Compound, Symmetry, Case, Method, Formation energy of a close antisite pair [eV]
TiFe6Ge4, No. 166, "Fe and Ge on each other's sites, charge: 0", ML-r2SCAN meta-GGA, 1.87
Ni3As2O8, P21/c, "Ni and As on each other's sites, charge: 0", ML-r2SCAN meta-GGA, 4.42
Eu24NiSn7, No. 223, "Sn and Eu on each other's sites, charge: 0", ML-r2SCAN meta-GGA, 1.91
VMoF6, No. 148, "Mo and V on each other's sites, charge: 0", ML-r2SCAN+U, 0.99
LaRu2P2B, No. 123, "P and B on each other's sites, charge: 0", ML-r2SCAN meta-GGA, 2.42
Zn5Al, No. 123, "Zn and Al on each other's sites, charge: 0", ML-r2SCAN meta-GGA, 0.06
Ca2AgGe, Fm-3m, "Ag and Ca on each other's sites, charge: 0", ML-r2SCAN meta-GGA, 1.35
GaRhO3, No. 148, "Ga and Rh on each other's sites, charge: 0", ML-r2SCAN meta-GGA, 0.62